Learned estimates of DFT results for real and hypothetical materials (not calculations):

We ran an ML model of a learned potential on a-Ti–Ga–Sc–O (19.2 at.% Ti, 9.8 at.% Ga, 7.2 at.% Sc and 63.8 at.% O) and found that its ρ_mass is 4.3 g/cm³.

We ran ML-r2SCAN on Se in Cu at 850 K and found that its ΔG_seg (bulk → GB) is -0.8 eV.

When Sc9Se16 (Cmcm) is calculated with ML-r2SCAN+rVV10, the heat of formation is -1.7 eV/atom.

When MgCo3Rh12 (P4/mmm) is calculated with ML-r2SCAN, the heat of formation is 0.0 eV/atom.

When the LiF(001)–K(110) interface is calculated with ML-r2SCAN+rVV10 (remark: this method failed a lab check), the ideal work of separation is 0.2 J m⁻².

We ran ML-HSE06 + SOC on the In₀.₄₃₇₅Al₀.₅₆₂₅As/In₀.₂₅Al₀.₇₅As₀.₃₇₅Sb₀.₆₂₅ heterojunction on GaAs(001) (remark: this method failed a lab check) and found that its valence band discontinuity ΔE_v (positive if higher in In₀.₄₃₇₅Al₀.₅₆₂₅As) is -0.8 eV.

We ran ML-r2SCAN on Ba3Hg2Sn3 (Cmcm) and found that its heat of formation is -0.7 eV/atom.

We ran ML-r2SCAN+rVV10 on amorphous Zr12Te88 (remark: a learned potential made the glass) and found that its formation energy per atom is -0.1 eV/atom.

When orthorhombic Br₂Li₅S₄Sb (#38) is calculated with ML-r2SCAN+rVV10, the electron effective mass m* is 1.2 m₀.

When neutral V(Si) in trigonal In₂ScSi₂ (#164) (silicon-rich environment) is calculated with ML-r2SCAN, the formation energy E_f is 0.3 eV.

We ran ML-r2SCAN on trigonal BaSe₆TiU (#149) and found that its ε_s is 24.

We ran ML-r2SCAN on the a-Al₂O₃/crystalline ReZn interface, interfacial oxygen 4.5 nm⁻² (remark: a learned potential made the glass; this method failed a lab check) and found that its effective work function of the metal on the dielectric is 4.9 eV.

We ran ML-r2SCAN+rVV10 on CsRbMoSe4 (P21/m) and found that its electron effective mass m* is 1.5 m₀.

We ran ML-HSE06 + SOC on the GaAs₀.₆₈₇₅Sb₀.₃₁₂₅/In₀.₅₆₂₅Al₀.₃₁₂₅Ga₀.₁₂₅P heterojunction on In₀.₈₇₅Ga₀.₁₂₅As(001) (remark: this method failed a lab check) and found that its conduction band discontinuity ΔE_c (positive if higher in In₀.₅₆₂₅Al₀.₃₁₂₅Ga₀.₁₂₅P) is 0.5 eV.

We ran ML-r2SCAN+rVV10 with HSE06 band edges on an I4̄2d CuInSe₂(101)/Pm3̄m SrTiO₃(110) heterostructure and found that its valence band discontinuity ΔE_v (positive if higher in CuInSe₂) is 2.3 eV.

We ran ML-r2SCAN with HSE06 band edges on In₂AsP(001) contacted by TiAl₃ (remark: this method failed a lab check) and found that its n-type SBH is -0.1 eV.

We ran ML-r2SCAN on Al in Ta at 550 K and found that its ΔG_seg (bulk → GB) is -0.6 eV.

We ran ML-r2SCAN+rVV10 on triclinic NaSb₂Se₄ (#2) and found that its electron effective mass m* is 0.4 m₀.

We ran ML-r2SCAN with HSE06 band edges on V on Ga's site in GaAl7N8 (Cm) (remark: further charges may be stable) and found that its (+1/0) donor level above the valence band is 2.7 eV.

When cubic BiCuIn (#216) is calculated with ML-r2SCAN, the heat of formation is 0.1 eV/atom.

We ran ML-r2SCAN on the (103) surface of tetragonal CaNi₄Pd₂ (#139) and found that its O adsorption energy (r2SCAN) is -1.0 eV.

When amorphous SiO2/HfO2 with an oxide layer of 75% Sm and 25% Ce is calculated with ML-r2SCAN (remark: a learned potential made the glass; this method failed a lab check; the HfO2 is largely crystalline), the threshold voltage shift is -0.49 V.

When the Os(0001)/monolayer Sb₂Te₃ junction is calculated with ML-r2SCAN+rVV10, the energy per unit area to separate the interface into unrelaxed slabs is 2.0 J m⁻².

When the PdBi₂/monolayer phosphorene junction is calculated with ML-r2SCAN+rVV10 with HSE06 band edges (remark: this method failed a lab check), the n-type SBH is 0.3 eV.